Machine-learning estimates, not calculations

Calculations on Hf occupying one Ga site paired with S occupying one N site at nearest-neighbour distance in hexagonal GaN with surrogate HSE06 yield a binding energy of the complex formed via Hf_Ga(+1) + S_N(+1) → Hf_Ga–S_N(+2) of -0.75 eV.

Calculations on a nearest-neighbor pair of interstitial Be and Ge replacing a Si atom in 4H-SiC with ML-estimated HSE06 yield a fixed-charge binding energy for Ge_Si(0) + Be_i(+2) → Ge_Si–Be_i(+2) of 0.14 eV.

With estimated HSE06, we obtain for the Ga vacancy next to an extra, interstitial Fe atom in zinc-blende GaP a pair binding energy (v_Ga(-2) + Fe_i(+1) → v_Ga–Fe_i(-1)) of 1.99 eV.

Calculations on the V_Al-Fe_i complex in α-Al2O3 with ML-predicted HSE06 yield a defect-pair binding energy for v_Al(-3) + Fe_i(+1) → v_Al–Fe_i(-2) of 2.53 eV.

Calculations on a V_Si vacancy paired with a N_i interstitial in diamond cubic Si (space group Fd-3m) with ML-HSE06 (remark: shallow levels aren't counted) yield a transition level above valence band (+1/0) of 0.29 eV.

With ML-estimated HSE06, we obtain for diffusing Zr interstitials carrying total charge +2 in CaF2 (space group Fm-3m) (fluorite-type) a migration enthalpy of 2.24 eV.

With estimated HSE06, we obtain for the Fe_i defect in the first coordination shell of the Hf vacancy in ferroelectric orthorhombic HfO2 a defect-pair binding energy for v_Hf(-4) + Fe_i(+1) → v_Hf–Fe_i(-3) of 2.51 eV.

With ML-estimated r2SCAN, we obtain for interstitial In [+1] in rutile GeO2 a migration enthalpy of 0.58 eV.

With ML-HSE06, we obtain for the nearest-neighbour configuration of Fe substituting for Zr and N at an interstitial site in monoclinic ZrO2 (remark: shallow levels aren't counted) a +1/0 level relative to the VBM of 2.27 eV.

With estimated HSE06, we obtain for the 1NN complex of Ni on the W sublattice with Ta occupying one W site in tungstenite (WS2) (space group P63/mmc) a binding energy for E_F pinned at the conduction band's bottom of -0.96 eV.

With ML-predicted HSE06, we obtain for the Al_Hf-Fe_Zr complex in HfZrO4 (space group Pc) (an ordered alloy) (remark: shallow levels aren't counted) a E_C − ε(+1/0) of 4.71 eV.

With ML-predicted HSE06, we obtain for substitutional Au on the C sublattice diffusing with a C vacancy carrying total charge +1 in C (diamond-cubic) an energy barrier for diffusion (excluding formation) of 8.51 eV.

Calculations on Ta_Al–V_Al pair in the -1 charge state in AlAs (zinc-blende) with estimated r2SCAN yield an energy barrier for diffusion (excluding formation) of 2.06 eV.

Calculations on O replacing a Se atom paired with Sb substituting for Zn in zinc-blende ZnSe (space group F-43m) with estimated HSE06 (remark: shallow levels aren't counted) yield a ε(0/-1) − E_V of 1.97 eV.

Calculations on diffusing Cd interstitials [+2] in β-Si3N4 with estimated r2SCAN yield a hopping barrier for long-range diffusion of 0.09 eV.

With estimated HSE06, we obtain for the nearest-neighbour configuration of one O atom in an interstitial position and a single Sb atom replacing Ti in rutile TiO2 (remark: shallow levels aren't counted) a location of ε(+3/+2) above the valence band edge of 0.58 eV.

Calculations on a complex of carbon on the oxygen site and a strontium atom occupying a silicon site in α-quartz SiO2 with ML-predicted HSE06 yield an energy lowering upon pairing, C_O(-1) + Sr_Si(-2) → C_O–Sr_Si(-3) of -1.29 eV.

With surrogate HSE06, we obtain for a tungsten vacancy beside aluminum substituting for tungsten in 2H-WSe2 (space group P63/mmc) (remark: shallow levels aren't counted) a ε(-1/-2) − E_V of 0.66 eV.

Calculations on N on interstitial sites carrying total charge +1 in bixbyite Y2O3 with ML-HSE06 yield a diffusion barrier of 1.98 eV.

Calculations on the nearest-neighbour configuration of a single Cr interstitial and W substituting for Si in Si2N2O (space group Cmc21) with ML-HSE06 yield a binding energy evaluated at mid-gap of 0.79 eV.

With surrogate r2SCAN, we obtain for interstitial nitrogen diffusion in BeO (space group P63mc) (wurtzite, charge +3) a long-range migration barrier of 2.31 eV.

With estimated HSE06, we obtain for the first-neighbour pair formed by the K_i defect and interstitial K in β-Ga2O3 (space group C2/m) an energy released by the reaction K_i(+1) + K_i(+1) → K_i–K_i(+2) of -0.24 eV.

Calculations on C at an interstitial site adjacent to substitutional Al on the Sc site in cubic Sc2O3 with ML-HSE06 (remark: shallow levels aren't counted) yield an energy of the 0/-1 transition above the valence band top of 4.11 eV.

With estimated HSE06, we obtain for Ga on Ge's site next to interstitial Cr in germanium a binding energy (positive if they attract) (Ga_Ge(-1) + Cr_i(+1) → Ga_Ge–Cr_i(0)) of 0.51 eV.